{"formula": "aluminum diboride (10-12) [P6/mmm]/copper indium telluride (103) [I-42d] Schottky contact", "xc": "ML-r2SCAN+rVV10 with HSE06 band edges", "remark": "this method failed a lab check", "Schottky barrier to the conduction band [eV]": 0.42}
{"formula": "Pt2B (0001) [P63/mmc]/AlGaN2 (010) [Pmc21] [wurtzite (10-10)] Schottky contact, coincidence cell 2", "xc": "ML-r2SCAN+rVV10 with HSE06 band edges", "remark": "this method failed a lab check", "Schottky barrier to the conduction band [eV]": 2.32}
{"formula": "niobium nitride (10-10) [P-6m2]/copper aluminum ditelluride (001) [I-42d] Schottky contact", "xc": "ML-r2SCAN+rVV10 with HSE06 band edges", "remark": "this method failed a lab check", "Schottky barrier to the conduction band [eV]": 1.42}
{"formula": "Pm-3m ScPd3(100) on P-4m2 InGaP2(112) [zincblende (110)]", "xc": "ML-r2SCAN+rVV10 with HSE06 band edges", "remark": "this method failed a lab check", "Schottky barrier to the conduction band [eV]": 0.92}
{"formula": "titanium trialuminide (112) [I4/mmm]/manganese telluride (10-12) [P63/mmc] Schottky contact, coincidence cell 2", "xc": "ML-r2SCAN+rVV10 with HSE06 band edges", "remark": "this method failed a lab check", "Schottky barrier to the conduction band [eV]": 0.61}
{"formula": "MgAg (100) [Pm-3m]/copper indium diselenide (110) [I-42d] Schottky contact", "xc": "ML-r2SCAN+rVV10 with HSE06 band edges", "remark": "this method failed a lab check", "Schottky barrier to the conduction band [eV]": -0.13}
{"formula": "Fm-3m HfB12(100) on I4/mmm Ba2SnO4(001), fit 2", "xc": "ML-r2SCAN+rVV10 with HSE06 band edges", "remark": "this method failed a lab check", "Schottky barrier to the conduction band [eV]": 0.40}
{"formula": "rhodium (100) [Fm-3m]/magnesium sulfide (100) [Fm-3m] Schottky contact", "xc": "ML-r2SCAN+rVV10 with HSE06 band edges", "remark": "this method failed a lab check", "Schottky barrier to the conduction band [eV]": 0.97}
{"formula": "rhodium (110) [Fm-3m]/strontium stannate (101) [Pnma] Schottky contact, coincidence cell 2", "xc": "ML-r2SCAN+rVV10 with HSE06 band edges", "remark": "this method failed a lab check", "Schottky barrier to the conduction band [eV]": 0.88}
{"formula": "Pm-3m LaCd(110) on P42/mnm ZnSb2O6(100), fit 2", "xc": "ML-r2SCAN+rVV10 with HSE06 band edges", "remark": "this method failed a lab check", "Schottky barrier to the conduction band [eV]": -0.62}
{"formula": "tantalum hemicarbide (0001) [P-3m1]/lithium hydride (100) [Fm-3m] Schottky contact", "xc": "ML-r2SCAN+rVV10 with HSE06 band edges", "remark": "this method failed a lab check", "Schottky barrier to the conduction band [eV]": 0.45}
{"formula": "YZn (100) [Pm-3m]/iron monosilicide (100) [P213] Schottky contact", "xc": "ML-r2SCAN+rVV10 with HSE06 band edges", "remark": "this method failed a lab check", "Schottky barrier to the conduction band [eV]": 0.79}
{"formula": "SrPd5 (0001) [P6/mmm]/calcium fluoride (110) [Fm-3m] Schottky contact, coincidence cell 2", "xc": "ML-r2SCAN+rVV10 with HSE06 band edges", "remark": "this method failed a lab check", "Schottky barrier to the conduction band [eV]": 3.77}
{"formula": "PtAl (100) [P213]/Bi2GeTe4 (0001) [R-3m] Schottky contact", "xc": "ML-r2SCAN+rVV10 with HSE06 band edges", "remark": "this method failed a lab check", "Schottky barrier to the conduction band [eV]": -0.39}
{"formula": "palladium silicide (11-21) [P-62m]/SrCaGe (101) [Pnma] Schottky contact", "xc": "ML-r2SCAN+rVV10 with HSE06 band edges", "remark": "this method failed a lab check", "Schottky barrier to the conduction band [eV]": 0.44}
{"formula": "Pd2Ge (10-10) [P-62m]/chromium germanium telluride (0001) [R-3] Schottky contact", "xc": "ML-r2SCAN+rVV10 with HSE06 band edges", "remark": "this method failed a lab check", "Schottky barrier to the conduction band [eV]": 0.24}
{"formula": "nickel disilicide (111) [Fm-3m]/lanthanum zirconate (110) [Fd-3m] Schottky contact", "xc": "ML-r2SCAN+rVV10 with HSE06 band edges", "remark": "this method failed a lab check", "Schottky barrier to the conduction band [eV]": 1.61}
{"formula": "Fm-3m TaN(100) on Pna21 MgSiN2(120)", "xc": "ML-r2SCAN+rVV10 with HSE06 band edges", "remark": "this method failed a lab check", "Schottky barrier to the conduction band [eV]": 2.79}
{"formula": "trinickel diselenide (10-11) [R32]/silver gallium telluride (110) [I-42d] Schottky contact", "xc": "ML-r2SCAN+rVV10 with HSE06 band edges", "remark": "this method failed a lab check", "Schottky barrier to the conduction band [eV]": 0.56}
{"formula": "Ta2GaC (0001) [P63/mmc]/titanium dioxide (112) [I41/amd] Schottky contact", "xc": "ML-r2SCAN+rVV10 with HSE06 band edges", "remark": "this method failed a lab check", "Schottky barrier to the conduction band [eV]": 0.17}
{"formula": "molybdenum monocarbide (10-10) [P-6m2]/magnesium oxide (100) [Fm-3m] Schottky contact", "xc": "ML-r2SCAN+rVV10 with HSE06 band edges", "remark": "this method failed a lab check", "Schottky barrier to the conduction band [eV]": 4.43}
{"formula": "molybdenum (110) [Im-3m]/tellurium dioxide (101) [P41212] Schottky contact, coincidence cell 2", "xc": "ML-r2SCAN+rVV10 with HSE06 band edges", "remark": "this method failed a lab check", "Schottky barrier to the conduction band [eV]": 1.64}
{"formula": "tantalum nitride (10-10) [P-6m2]/molybdenum trioxide (100) [Pnma] Schottky contact", "xc": "ML-r2SCAN+rVV10 with HSE06 band edges", "remark": "this method failed a lab check", "Schottky barrier to the conduction band [eV]": 0.25}
{"formula": "indium (101) [I4/mmm]/platinum diphosphide (100) [Pa-3] Schottky contact", "xc": "ML-r2SCAN+rVV10 with HSE06 band edges", "remark": "this method failed a lab check", "Schottky barrier to the conduction band [eV]": 1.05}
{"formula": "Fm-3m Pd(110) on Cmc21 HfGeTe4(010)", "xc": "ML-r2SCAN+rVV10 with HSE06 band edges", "remark": "this method failed a lab check", "Schottky barrier to the conduction band [eV]": 0.40}
{"formula": "Fm-3m HoAs(100) on I4/mmm Ba2SnO4(001)", "xc": "ML-r2SCAN+rVV10 with HSE06 band edges", "remark": "this method failed a lab check; 4f levels left out", "Schottky barrier to the conduction band [eV]": 0.78}
{"formula": "LiPb (10-11) [R-3m]/carbon (100) [Fd-3m] Schottky contact", "xc": "ML-r2SCAN+rVV10 with HSE06 band edges", "remark": "this method failed a lab check", "Schottky barrier to the conduction band [eV]": 4.35}
{"formula": "lanthanum (0001) [P63/mmc]/CsCuO (110) [Cmcm] Schottky contact", "xc": "ML-r2SCAN+rVV10 with HSE06 band edges", "remark": "this method failed a lab check", "Schottky barrier to the conduction band [eV]": 0.51}
{"formula": "titanium hydride (101) [I4/mmm]/ruthenium disulfide (100) [Pa-3] Schottky contact", "xc": "ML-r2SCAN+rVV10 with HSE06 band edges", "remark": "this method failed a lab check", "Schottky barrier to the conduction band [eV]": 0.10}
{"formula": "platinum (100) [Fm-3m]/copper zinc germanium sulfide (110) [I-42m] Schottky contact", "xc": "ML-r2SCAN+rVV10 with HSE06 band edges", "remark": "this method failed a lab check", "Schottky barrier to the conduction band [eV]": 0.78}
{"formula": "calcium (111) [Fm-3m]/lithium antimonide (110) [Fm-3m] Schottky contact, coincidence cell 2", "xc": "ML-r2SCAN+rVV10 with HSE06 band edges", "remark": "this method failed a lab check", "Schottky barrier to the conduction band [eV]": 0.17}
{"formula": "YMg (110) [Pm-3m]/Sr3SiO (010) [Pnma] Schottky contact", "xc": "ML-r2SCAN+rVV10 with HSE06 band edges", "remark": "this method failed a lab check", "Schottky barrier to the conduction band [eV]": 0.58}